Values estimated by a neural network for possibly hypothetical materials:

* Ge6Pt3Rh2O4 [P3m1]: ML-r2SCAN imaginary dielectric function ε2 (interband only) at 0.5 eV 29.2
* Al5Cr [R-3c]: ML-r2SCAN imaginary dielectric function ε2 (interband only) at 0.5 eV 49
* Zn2Cr7Sn2Sb2Pd7 [I4/mmm]: ML-r2SCAN imaginary dielectric function ε2 (interband only) at 0.5 eV 57
* La7Pt4Sn2 [I4cm]: ML-r2SCAN imaginary dielectric function ε2 (interband only) at 0.5 eV 63